Estimates for ideal, clean interfaces

Compound & Functional & Remark & Result \\
\hline
TiN(100) deposited on RbTmO2(0001) & surrogate r2SCAN+rVV10 & this method failed a lab check: work of separation & separation work 0.28 J/m^2 \\
Hf5Al3N(10-10) deposited on Mg(0001) & surrogate r2SCAN+rVV10 & - & separation work 1.91 J/m^2 \\
Zr(0001) on TiC(110) & surrogate r2SCAN+rVV10 & this method has passed no lab check, and failed one on pairs that react & ideal work of separation (W_sep) 4.97 J/m^2 \\
AlB2(0001) deposited on Au(110) & surrogate r2SCAN+rVV10 & - & separation work 2.91 J/m^2 \\
TaN(11-20) (P-62m) deposited on SrTiN2(001) & surrogate r2SCAN+rVV10 & this method failed a lab check: work of separation & separation work 1.32 J/m^2 \\
PbSe(100) deposited on FeSi(100) & surrogate r2SCAN+rVV10 & - & separation work 1.78 J/m^2 \\
Pm-3m BaMoO3(100) on Pm-3m LaSn3(110) & surrogate r2SCAN+rVV10 & - & separation work 1.83 J/m^2 \\
Fm-3m ErSb(100) on F-43m InP(100) & surrogate r2SCAN+rVV10 & this method failed a lab check: work of separation & separation work 1.21 J/m^2 \\
SiTe2(0001) deposited on ZnCN2(110) & surrogate r2SCAN+rVV10 & this method failed a lab check: work of separation & separation work 0.27 J/m^2 \\
YPt2(110) deposited on tetragonal MoO2(101) & surrogate r2SCAN+rVV10 & - & separation work 2.49 J/m^2 \\
CaIn2P2(0001) deposited on Ba3P2O8(0001) & surrogate r2SCAN+rVV10 & - & separation work 0.28 J/m^2 \\
Pt(001) on Si-ended W5Si3(110) (W5Si3 structure) & surrogate r2SCAN+rVV10 & this method has passed no lab check, and failed one on pairs that react & ideal work of separation (W_sep) 4.4 J/m^2 \\
rhombohedral LaAlO3(10-14) deposited on Cu2SiS3(010) & surrogate r2SCAN+rVV10 & - & separation work 1.31 J/m^2 \\
Ga(100) deposited on AgAlTe2(101) & surrogate r2SCAN+rVV10 & this method failed a lab check: work of separation & separation work 0.64 J/m^2 \\
WSi2(001) deposited on ferroelectric orthorhombic ZrO2(100) & surrogate r2SCAN+rVV10 & this method failed a lab check: work of separation & separation work 1.9 J/m^2 \\
InGaAs2(001) [zincblende (100)] deposited on Cu3TaSe4(110) & surrogate r2SCAN+rVV10 & - & separation work 0.61 J/m^2 \\
BiNbO4(010) deposited on cubic CdS(110) & surrogate r2SCAN+rVV10 & - & separation work 0.5 J/m^2 \\
Mo(100) deposited on AgInO2(01-12) & surrogate r2SCAN+rVV10 & this method failed a lab check: work of separation & separation work 2.68 J/m^2 \\
PrCd(100) deposited on Ho2O2Se(01-11) & surrogate r2SCAN+rVV10 & this method failed a lab check: work of separation & separation work 1.83 J/m^2 \\
TiAl(101) on C49-structured TiSi2(111) & surrogate r2SCAN+rVV10 & this method has passed no lab check, and failed one on pairs that react & ideal work of separation (W_sep) 3.19 J/m^2 \\
Hf5Ge3(10-10) deposited on VH2(111) & surrogate r2SCAN+rVV10 & - & separation work 3.29 J/m^2 \\
Pm-3n Nb3Sn(100) on Pm-3m YMg(100) & surrogate r2SCAN+rVV10 & - & separation work 2.86 J/m^2 \\
Im-3m Ta(110) on Cmc21 HfGeTe4(010) & surrogate r2SCAN+rVV10 & this method failed a lab check: work of separation & separation work 1.99 J/m^2 \\
Im-3m Mo(110) on Immm K2PtS2(001) & surrogate r2SCAN+rVV10 & this method failed a lab check: work of separation & separation work 0.38 J/m^2 \\
Fd-3m Bi2Ir2O7(111) on I4/mcm Co2B(110) & surrogate r2SCAN+rVV10 & - & separation work 3.22 J/m^2 \\
WN(10-10) deposited on cubic CdSe(100) & surrogate r2SCAN+rVV10 & this method failed a lab check: work of separation & separation work 0.43 J/m^2 \\
Co2Al9(011) deposited on FeCo(110) & surrogate r2SCAN+rVV10 & - & separation work 3.67 J/m^2 \\
P63/mmc GaS(0001) on P-3m1 ThCu2P2(0001) & surrogate r2SCAN+rVV10 & - & separation work 0.4 J/m^2 \\
MoSi2(101) deposited on TaB2(10-11) & surrogate r2SCAN+rVV10 & - & separation work 3.74 J/m^2 \\
TeO3(0001) deposited on AlF3(10-11) & surrogate r2SCAN+rVV10 & - & separation work 1.27 J/m^2 \\
Pmmn CuTe(001) on Pm-3m CoGa(110) & surrogate r2SCAN+rVV10 & - & separation work 1.12 J/m^2 \\
LaTe(100) deposited on tetragonal PbTiO3(100) & surrogate r2SCAN+rVV10 & this method failed a lab check: work of separation & separation work 1.36 J/m^2 \\